HfS₂ [Fd-3m], point defect Eu_{Hf}, at the allowed chemical potentials that minimize its formation energy by ML-r2SCAN with HSE06 band edges (remark: further charges may be stable) -> formation energy with Fermi level in mid gap 1.6 eV
RbVAgSbSe4 [P1] by ML-r2SCAN+rVV10 -> shear modulus 9 GPa
CuMgInTe₃ [C222], point defect v_{Te}, at the allowed chemical potentials that minimize its formation energy by ML-r2SCAN with HSE06 band edges (remark: further charges may be stable) -> formation energy with Fermi level in mid gap 1.9 eV
SrTe₃O₈ [C2/c], point defect v_{Te}, at the allowed chemical potentials that minimize its formation energy by ML-r2SCAN with HSE06 band edges (remark: further charges may be stable) -> formation energy with Fermi level in mid gap 4.9 eV
a-Al₀.₆Si₀.₁₅Zr₀.₁₄La₀.₁₁O₁.₆₄₅ by ML-r2SCAN with HSE06's shift (remark: a learned potential made the glass; this method failed a lab check) -> predicted Tauc gap 5.9 eV
CuCrO₂(1-102) on a ZrOS(100) substrate by ML-r2SCAN+rVV10 (remark: this method failed a lab check) -> work of separation 1.8 J/m²
Sc5In6Bi5 [P63/mcm] by ML-DFT-r2SCAN -> shear modulus 19 GPa
Cu₂MgSiSe₃S [Cm], point defect Zn_{Cu}, at the allowed chemical potentials that minimize its formation energy by ML-r2SCAN with HSE06 band edges (remark: further charges may be stable) -> formation energy with Fermi level in mid gap 0.9 eV
MgP₂ [Pna2₁] by ML-r2SCAN+rVV10 -> mean linear thermal expansion at 300 K 5 ppm/K
Cu₆Zn₃Sn₃Se₄S₈ [Cm], vanadium atom occupying a tin lattice site by ML-DFT-HSE06 (remark: further charges may be stable) -> transition level above valence band (0/-1) 0.4 eV
Ca3Se2Br5Cl3 [C2/m] by ML-DFT-HSE06 -> predicted band gap 2.9 eV
CoSiNiO₆ [C2/c] by ML-r2SCAN+U (remark: without LO-TO splitting) -> highest zone-center phonon frequency 788 cm⁻¹
SrRu on an a-Al₂O₃ substrate by ML-DFT-r2SCAN (remark: a learned potential made the glass) -> unrelaxed work of separation 2.0 J/m²
SrLaCaTaO6 [P21] by ML-HSEsol -> predicted band gap 5.8 eV
Ti(0001)/SiS₂(100) interface by ML-r2SCAN+rVV10 with HSE06 band edges (remark: this method failed a lab check) -> electron barrier 2.0 eV
(011) PbS surface [Pnma], from the bulk band edges by ML-r2SCAN+rVV10 -> ionization potential 4.8 eV